Machine-learning estimates, not calculations

compound	method	remark	work of separation [J m⁻²]
PdSb2(111)/CaMg2N2(0001) interface	ML-predicted r2SCAN+rVV10	this method failed a lab check: work of separation	1.2
Pnma BaCeO3(010) on I-4 ZnAl2Te4(100)	ML-predicted r2SCAN+rVV10	-	0.47
ScAlCO(01-12)/FeF2(001) interface	ML-predicted r2SCAN+rVV10	-	1.8
TaB(001)/Ni5Ge3(110) interface	ML-predicted r2SCAN+rVV10	-	4.31
ZrB2(0001)/NbRh3(110) interface	ML-predicted r2SCAN+rVV10	-	5.63
BaTe(100)/CeO2(110) interface	ML-predicted r2SCAN+rVV10	-	0.59
MoC(11-20)/LaCuO3(11-20) interface	ML-predicted r2SCAN+rVV10	-	3.87
MgB2(10-11)/GeSe(100) interface	ML-predicted r2SCAN+rVV10	this method failed a lab check: work of separation	0.98
RuO2(100)/Ni5Ge3(100) interface	ML-predicted r2SCAN+rVV10	-	2.36
Ta5Si3(110)/Li(100) interface	ML-predicted r2SCAN+rVV10	-	2.38
Sr2Nb5O9(001)/CaMg2Sb2(0001) interface	ML-predicted r2SCAN+rVV10	this method failed a lab check: work of separation	1.25
YGe(111)/KBr(100) interface	ML-predicted r2SCAN+rVV10	this method failed a lab check: work of separation	0.44
SnWO4(010)/cubic C(111) interface	ML-predicted r2SCAN+rVV10	-	1.33
ThTe(110)/Dy2O3(110) interface	ML-predicted r2SCAN+rVV10	this method failed a lab check: work of separation	1.89
ZnIn2Te4(100)/Ba2PbO4(001) interface	ML-predicted r2SCAN+rVV10	-	0.37
ZrC(100)/Co2MnSn(100) interface	ML-predicted r2SCAN+rVV10	-	3.47
Zr5Al3C(10-10)/Sn(100) interface	ML-predicted r2SCAN+rVV10	-	2.26
P-6m2 MoP(10-11) on Pbcn Mo2C(101)	ML-predicted r2SCAN+rVV10	-	4.15
RbSmO2(0001)/BeO2H2(011) interface	ML-predicted r2SCAN+rVV10	-	0.24
Pt(110)/TaO2(100) interface	ML-predicted r2SCAN+rVV10	-	2.65
Pm-3m TiRe(110) on Pm-3m SmRh(111)	ML-predicted r2SCAN+rVV10	-	3.77
Ni(111) on C49-structured TiSi2(010)	ML-predicted r2SCAN+rVV10	this method has passed no lab check, and failed one on pairs that react	4.3
P4/nmm HfSiS(001) on P6422 TaSi2(10-11)	ML-predicted r2SCAN+rVV10	-	0.98
Ga(010) on YSi(111)	ML-predicted r2SCAN+rVV10	this method has passed no lab check, and failed one on pairs that react	1.76